This document contains no calculations or measurements, only machine-learned estimates of what each named method would give. Some random noise has been added.

Using surrogate r2SCAN, we find that the work of separation for a layer of Mg(0001) on a substrate of TiC(001) (rock salt structure) with O at a coverage of 1.17 ML sandwiched between them (remark: not checked against measurements) is 0.2 J/m2.
Our surrogate r2SCAN+rVV10 estimate of the work of separation (relaxed separated slabs minus the joined interface, per unit area, with the impurity on its preferred side) for a layer of TiN(001) on a substrate of BaO-ended BaTiO3(001) (cubic perovskite structure) with an amount of Mg equivalent to 0.22 ML sandwiched between them (remark: this method failed a lab check: a work of adhesion's change between two substrates) is 0.9 J/m².
According to surrogate r2SCAN, the work of separation after relaxation for the Ta(110)/β-gallia-type Al2O3(100) interface with Ti at a dose of 3.1e14 cm^-2 (remark: not checked against measurements) equals 0.5 J/m².
The surrogate r2SCAN+rVV10 functional places the work of adhesion (energy per area to part the interface into relaxed surfaces, leaving the impurity where the energy is lower) for Au(111) on Mo-ended MoB2(0001) (rhombohedral MoB2 structure) with Ti at a dose of 1.1e15 cm^-2 trapped beneath the film (remark: this method has passed no lab check, and failed one on pairs that react) at 4.68 J/m².
The table lists the surrogate r2SCAN work of separation (relaxed, with the impurity staying on whichever surface gives the lower energy) for spinel-type MgGa2O4(001) coated with Pt(111), with 1.2e15 atoms/cm² of Ti at the boundary (remark: not checked against measurements) as 1.9 J/m².
The table lists the surrogate r2SCAN interfacial work of separation for the W(110)/Si-ended FeSi-type CoSi(111) junction incorporating 3.0 atoms of N per square nanometre (remark: not checked against measurements) as about 3.44 J/m².
In the surrogate r2SCAN description of the interface between Al3Sc(111) and WSi2(001) (molybdenum disilicide structure) containing an amount of Cl equivalent to 0.33 ML (remark: not checked against measurements), the impurity-modified work of separation is about 0.32 J/m2.
